a crystalline PtRu/amorphous ZrO2 stack was studied in ML-DFT (r2SCAN) (remark: a learned potential made the glass), where its unrelaxed interfacial separation energy per unit area equals 1.59 J/m^2.

Within ML-r²SCAN+rVV10, Pm-3m KMnF3(110) with an I41md NbAs(101) overlayer, fit 2 (remark: this method failed a lab check) is found to have a W_sep of 1.09 J/m^2.

Within ML-hybrid DFT (HSE06), KAg3Sb3Au4 (R3) is found to have an estimated band-gap energy of 0.00 eV.

Within ML-DFT (r2SCAN), Co2GaGe(100) surface (P4/mmm, #123) is found to have a workfunction of 4.54 eV.

N on As's site in CoAs3 (Im-3) (in the growth that favours it most) was studied in ML-r²SCAN with HSE06 band edges (remark: further charges may be stable), where its formation energy with the Fermi level at midgap equals 3.67 eV.

Co9GeAsRu9 (P4/nmm, #129) was studied in ML-DFT (r2SCAN), where its estimated band-gap energy equals 0.00 eV.

NaSrAuO2 (P2/c, #13) was studied in ML-hybrid DFT (HSE06), where its estimated band-gap energy equals 3.30 eV.

Within an ML model of an optimally tuned hybrid with spin-orbit coupling, RbScTlCl4O (C2/c, #15) is found to have an estimated band-gap energy of 3.93 eV.

Within ML-r²SCAN+rVV10, Fm-3m MgO(100) with a R-3m CuRhO2(10-14) overlayer (remark: this method failed a lab check) is found to have a W_sep of 1.54 J/m^2.

Within ML-DFT (r2SCAN), Cr3In8Bi3Pb2 (P-1, #2) is found to have an electrical resistivity at 300 K of 111 μΩ-cm.

MgBiAsO5(001) surface (P21/c, #14) was studied in ML-DFT (r2SCAN), where its valence band maximum below the vacuum level equals 6.64 eV.

In5Sb3AsIrS4 (Cm, #8) (temperature: 300) was studied in ML-r²SCAN+rVV10, where its mean κ_lat at room temperature with no phonon–isotope scattering (r2SCAN phonon BTE) equals 4.0 W m-1 K-1.

CuPaO3 (C2/m, #12) was studied in ML-DFT (r2SCAN), where its average electron effective mass equals 11.0 m0.

Within ML-hybrid DFT (HSE06), RhSnSbO6 (Pc, #7) is found to have an ion-clamped dielectric constant of 4.87.

ScCo3O6 (C2/c, #15) was studied in ML-DFT (r2SCAN), where its estimated band-gap energy equals 1.30 eV.

Within ML-r²SCAN+rVV10, SnGe2As3 (C2/m, #12) is found to have a G of 21.2 GPa.

the CuAu(101)/SnO2-ended BaSnO3(001) (cubic perovskite structure) interface was studied in ML-r²SCAN+rVV10 (remark: this method failed a lab check), where its W_sep equals 1.42 J/m^2.

Within ML-hybrid DFT (HSE06), Rb2Si3B2O10 (Fdd2, #43) is found to have an ion-clamped dielectric constant of 2.38.

Within ML-PBEsol + spin-orbit coupling, ThTe5 (Cmcm) is found to have an electrical resistivity at 300 K of 71 μΩ-cm.

Within ML-r²SCAN+rVV10 with HSE06 band edges, the Rh(110)–ML phosphorene interface (remark: this method failed a lab check) is found to have an n-type Schottky barrier height of 0.62 eV.

Within ML-r²SCAN+rVV10 with HSE06 band edges, P63/mmc AuSn(10-11) on P42/nmc ZrO2(100) (remark: this method failed a lab check) is found to have an n-type Schottky barrier height of 1.94 eV.

amorphous WSeS (atomic ratio W:Se:S = 41:44:15) was studied in ML-r²SCAN+rVV10 (remark: a learned potential made the glass), where its formation energy per atom (E_form) equals -0.39 eV atom⁻¹.

amorphous Zn–Si–Zr–O (37 at.% Zn, 6.4 at.% Si, 2.3 at.% Zr and 54.3 at.% O) was studied in ML-DFT (r2SCAN) (remark: a learned potential made the glass), where its static dielectric constant ε0 equals 11.8.

Mn3AuIr2Si3 (I4mm, #107) was studied in ML-DFT (r2SCAN), where its G equals 64 GPa.

Within ML-r²SCAN+U, paired La-on-W and W-on-La antisites in La9Al2TeW3O27 (P21, #4) (charge: 0) is found to have an antisite pair formation energy (nearby sites) of 2.81 eV.

Within ML-DD-RSH-CAM, interstitial Al in Ag5AlS4 (P-421m) (remark: further charges may be stable) is found to have a (+/0) donor level above the valence band of 1.79 eV.

P6322 Ni3N(11-21) on R-3m Tl2O(0001) was studied in ML-r²SCAN+rVV10 with HSE06 band edges (remark: this method failed a lab check), where its n-type Schottky barrier height equals -0.22 eV.

Within ML-DFT (r2SCAN), the (01-15) surface of AgGa (R-3m) is found to have a workfunction of 4.26 eV.

Within ML-RPBE, LaRhIn2(112) surface (Cmcm, #63) is found to have a ΔE_H (RPBE) of -0.20 eV.

Within ML-DD-RSH-CAM, N on O's site in La2MgPtO6 (P21/c) (remark: further charges may be stable) is found to have a (0/-) acceptor level above the valence band of 2.56 eV.

alpha-HIO3 (at 300 K) was studied in ML-r²SCAN+rVV10, where its phonon thermal conductivity of the isotopically pure crystal equals 2.17 W m-1 K-1.

Within ML-DFT (r2SCAN), TaWRePd(311) surface (F-43m, #216) is found to have a surface energy σ of 2.77 J/m^2.